Machine-learning estimates, not calculations

At the surrogate r2SCAN+rVV10 level, a film of Mo3Ga(110) on TaN(11-20) [P-62m] shows a work of interfacial separation of 3.63 J/m2.
According to surrogate r2SCAN+rVV10, Fd-3m YNi2(110) on C2/m TaAs2(20-1) has a work of interfacial separation of 3.19 J/m2.
At the surrogate r2SCAN+rVV10 level, a film of SrNb4O6(001) on TbHg(100) shows a work of interfacial separation of 2.32 J/m2.
According to surrogate r2SCAN+rVV10, a film of Ru4Si3(001) on ZrB12(100) has a work of interfacial separation of 3.65 J/m2.
According to surrogate r2SCAN+rVV10, Pm-3m LuMg(111) on Fd-3m LaRh2(111) has a work of interfacial separation of 3.51 J/m2.
At the surrogate r2SCAN+rVV10 level, a film of LaRu2(110) on Ti2C(110) shows a work of interfacial separation of 4.33 J/m2.
According to surrogate r2SCAN+rVV10, a Na(110)/Nb2C(01−11) stack (remark: this method has passed no lab check, and failed one on pairs that react) has a work of separation (WoS) of 1.24 J/m2.
At the surrogate r2SCAN+rVV10 level, a film of Ti3AlN(110) on TlF(001) (remark: this method failed a lab check: work of separation) shows a work of interfacial separation of 2.42 J/m2.
According to surrogate r2SCAN+rVV10, P-3m1 PdTe2(0001) on P63/mmc Ta2AlC(0001) has a work of interfacial separation of 2.78 J/m2.
According to surrogate r2SCAN+rVV10, a film of LaCu2(10-11) on YSe(100) has a work of interfacial separation of 1.27 J/m2.
According to surrogate r2SCAN+rVV10, P21/m HfS3(001) on F-43m BN(110) has a work of interfacial separation of 0.45 J/m2.
According to surrogate r2SCAN+rVV10, I-42d CuGaSe2(110) on Fm-3m KH(110) has a work of interfacial separation of 1.2 J/m2.